Machine-learning estimates for known or invented materials (not calculations).

| crystal | symmetry | theory | result |
|---|---|---|---|
| La6SiGeN2 | P-3m1 | ML-r2SCAN, quasi-harmonic to first order | mean linear thermal expansion coefficient at 300 K from r2SCAN 10 ppm/K |
| AlGe3P3W9 | I4mm | ML-r2SCAN, quasi-harmonic to first order | mean linear thermal expansion coefficient at 300 K from r2SCAN 6 ppm/K |
| Ba3Ge5Si | P31m | ML-r2SCAN | average linear thermal expansion coefficient at 300 K 15 ppm/K |
| Zn3SiO5 | P-1 | ML-r2SCAN | average linear thermal expansion coefficient at 300 K 5 ppm/K |
| SrRh2Ga3 | P6/mmm | ML-r2SCAN | average linear thermal expansion coefficient at 300 K 13 ppm/K |
| GeSiO3 | P21/c | ML-r2SCAN+U | average linear thermal expansion coefficient at 300 K 12 ppm/K |
| ErTa2Si2 | P3 | ML-r2SCAN, quasi-harmonic to first order | mean linear thermal expansion coefficient at 300 K from r2SCAN 7 ppm/K |
| CaPbSeS | P-1 | ML-r2SCAN | average linear thermal expansion coefficient at 300 K 16 ppm/K |
| Nb3B4 | Immm | ML-r2SCAN | average linear thermal expansion coefficient at 300 K 5 ppm/K |
| Zn2Ti2SnO7 | Cmcm | ML-r2SCAN | average linear thermal expansion coefficient at 300 K 4 ppm/K |
| DyZr3N2 | I4/mmm | ML-r2SCAN, quasi-harmonic to first order | mean linear thermal expansion coefficient at 300 K from r2SCAN 6 ppm/K |
| Cl7C | P-43m | ML-r2SCAN | average linear thermal expansion coefficient at 300 K 33 ppm/K |